# ML estimates for known or invented materials

Crystal; Symmetry; System; Functional; Remark; Result
crystalline Nb3WC4 on amorphous HfO2; -; -; ML-r²SCAN; a learned potential made the glass; unrelaxed work of separation 1.57 J/m²
Hf2PdSb3; P-4m2, No. 115; -; ML-r²SCAN; -; resistivity at 300 K 43.2 μΩ cm
FrK2VO4; I-42m; -; ML-r2SCAN+U; -; hole mass 5.8 m_e
non-crystalline Ta0.47Hf0.23Mg0.21Si0.09O2.025; -; -; ML-r2SCAN+rVV10; a learned potential made the glass; formation energy -3.18 eV/atom
GdB6/GaAs(100); -; -; ML-r2SCAN with HSE06 band edges; "this method failed a lab check; 4f levels left out"; electron barrier 0.37 eV
non-crystalline Ga0.06Sb0.23Se0.27S0.44; -; -; ML-r2SCAN+D3; a learned potential made the glass; formation energy -0.15 eV/atom
Ca2CuGa7; P-4m2, No. 115; -; ML-r²SCAN; -; formation energy -0.42 eV per atom
cubic ScAl3(111) contact on orthorhombic BaNb2O6(001); -; -; ML-r2SCAN+rVV10 with HSE06 band edges; this method failed a lab check; electron barrier 0.40 eV
Ca3SeSn; Pm-3m, No. 221; diffusion of interstitial Ca, ion charge: 2, path: the easiest; ML-r2SCAN on a learned potential's paths; -; migration barrier 0.20 eV
Pb2O(CN2); Pccn; (100) surface, from the bulk band edges; ML-r²SCAN; -; ionization potential 5.12 eV
Mg30BVO32; P4/mmm; -; ML-r2SCAN+U; -; hole mass 25.7 m_e
Ba2CeO4; Pbam, No. 55; neutral vacant O site (Va_O), O-rich growth conditions; ML-r²SCAN; -; formation energy 5.55 eV